# A fitted model's guesses for materials that may not exist (not simulated directly)

When single-layer GaTe on a Ta(111) electrode is calculated with ML-r2SCAN+rVV10, the work of separation without relaxation is 4.3 J/m². When monolayer GaTe on Pb(111) is calculated with ML-r2SCAN+rVV10, the work of separation without relaxation is 0.3 J/m². We ran ML-r2SCAN+rVV10 on single-layer WSSe (S side down) on a PtTe electrode and found that its work of separation without relaxation is 0.3 J/m². When monolayer BiOCl on Cr(110) is calculated with ML-r2SCAN+rVV10, the work of separation without relaxation is 1.5 J/m².